Machine-learning estimates for possibly hypothetical materials (not first-principles results)

Zr2Pt9Bi in P4/mmm, (110) surface | ML-r2SCAN | surface energy γ 1.5 J m-2
Al5Mg7 in P4/mmm | ML-r2SCAN | B0 54 GPa
Ta3Sr4PBr12 in P-1 | ML-r2SCAN+rVV10 | isotope-pure κph at room temperature, averaged over directions (BTE, r2SCAN) 0.7 W m⁻¹ K⁻¹
Al0.9375Ga0.0625As0.375Sb0.625/In0.1875Al0.125Ga0.6875Sb heterostructure, coherently strained to (110)-oriented GaSb | ML-HSE06+SOC (remark: this method failed a lab check) | valence band discontinuity ΔEv (positive if higher in Al0.9375Ga0.0625As0.375Sb0.625) -0.6 eV
MgAgF3 in Pnma | ML-r2SCAN+rVV10 and HSE06 | high-frequency dielectric constant ε∞ 2.5
ZrAu2OSe4 in Pm, (001)-oriented surface | ML-r2SCAN | work function 5.8 eV
SrSnO3/KTaO3 heterostructure, coherently strained to (001)-oriented BaZrO3 | an ML model of a dielectric-dependent hybrid+SOC (remark: this method failed a lab check) | conduction band discontinuity ΔEc (positive if higher in KTaO3) 0.1 eV
Al3ZnV12 in Pmmm | ML-r2SCAN | formation energy per atom -0.1 eV/atom